SrLaMnSbO$_6$ (Pc) was studied in ML-r2SCAN+U, where its shear modulus equals 64 GPa. Within ML-r2SCAN, quasi-harmonic to first order, La$_5$In$_4$Ge (P4/mmm) is found to have a mean linear thermal expansion at 300 K by r2SCAN of 13.5 10⁻⁶/K. Within ML-r²SCAN, CaCo$_2$O$_4$ (Pmmn) is found to have a predicted band gap of 1.63 eV. Within ML-r2SCAN+rVV10, a-Si$_{38}$B$_8$C$_{49}$H$_5$ (ρ = 2.002 g/cm³) (remark: a learned potential made the glass) is found to have a formation energy of 0.34 eV/atom. A $\mathrm{S_{Zn}}$ center in Al$_2$ZnAg$_6$S$_7$ (Amm2) was studied in ML-DD-RSH-CAM (remark: further charges may be stable), where its transition level above valence band (0/-1) equals 1.35 eV. a-Hf$_{0.75}$Si$_{0.25}$O$_{1.106}$N$_{0.596}$ was studied in ML-r2SCAN with HSE06's shift (remark: a learned potential made the glass; this method failed a lab check), where its predicted Tauc gap equals 3.83 eV. Within ML-r²SCAN, amorphous 61.1SiO$_2$·27.1B$_2$O$_3$·11.8Y$_2$O$_3$ (remark: a learned potential made the glass) is found to have a static dielectric constant of 5.87. Within ML-r2SCAN+rVV10, the Re (0001)–rock salt-type ZrN (001) interface (remark: this method failed a lab check) is found to have a work of separation of 3.20 J/m². Within ML-r2SCAN+rVV10, PbTe2 (P63/mmc) is found to have a mean linear thermal expansion at 300 K of 15.3 ppm/K. Within ML-r2SCAN+rVV10, amorphous 35.1B$_2$O$_3$·64.9HfO$_2$ (remark: a learned potential made the glass) is found to have a density of 6.04 g/cm³. Within ML-HSE06 + spin-orbit coupling, the In$_{0.9375}$Al$_{0.0625}$As$_{0.75}$Sb$_{0.25}$–GaAsSb (93.75% Sb) heterointerface on a (001) InAs substrate (remark: this method failed a lab check) is found to have an electron barrier from the first layer into the second of 0.67 eV. Within ML-r²SCAN, the (110) surface of MnFeRuGe (P2/m) is found to have a work function of 4.41 eV.